Surrogate-model predictions

Calculations on the yttrium–beryllium complex (Y_B–Be_B) in h-BN with ML-estimated HSE06 hybrid DFT yield an association energy (positive if bound) for (Be_B-Y_B)[-1] from Be_B[-1] + Y_B[0] of 0.11 eV.
With ML-predicted HSE06 hybrid DFT, we obtain for the rhenium–carbon complex (Re_Zr–C_O) in monoclinic ZrO2 (remark: shallow levels aren't counted) a donor ionization energy (+1/0) of 2.33 eV.
Calculations on the hydrogen–carbon complex (H_i–C_Zn) in ZnTe (F-43m) with ML-predicted HSE06 hybrid DFT (remark: shallow levels aren't counted) yield a (+1/-1) level's depth below the conduction band minimum of 0.95 eV.
Calculations on Ag on Si's site next to Sb on Si's site in diamond cubic Si (Fd-3m) with estimated HSE06 hybrid DFT yield an association energy (positive if bound) for (Ag_Si-Sb_Si)[-1] from Ag_Si[-2] + Sb_Si[+1] of 1.09 eV.
With ML-estimated HSE06 hybrid DFT, we obtain for the calcium–calcium complex (Ca_Hf–Ca_Hf) in monoclinic HfO2 (P2_1/c) an association energy (positive if bound) for Fermi level at the host's own trapped hole's level of 0.81 eV.
Calculations on the vacancy–oxygen complex (V_Al–O_Al) in θ-Al2O3 with ML-predicted HSE06 hybrid DFT yield an association energy (positive if bound) for (O_Al-V_Al)[-6] from O_Al[-3] + V_Al[-3] of -2.01 eV.
Calculations on interstitial vanadium diffusion in orthorhombic Si2N2O (+1 charge state) with surrogate HSE06 hybrid DFT yield a migration barrier of 0.51 eV.
Calculations on the yttrium–nitrogen complex (Y_Ga–N_O) in beta-Ga2O3 (C2/m) with ML-HSE06 hybrid DFT yield an association energy (positive if bound) for E_F at the CBM of -0.36 eV.